Estimates, from a fitted model

Columns: ML-estimated electronic dielectric constant; ML-estimated highest zone-centre phonon frequency [cm-1]; ML-estimated Debye characteristic temperature [K]; ML-estimated static relative permittivity
Pr2LiO4 [I4/mmm] | 4.59 568 380 29.3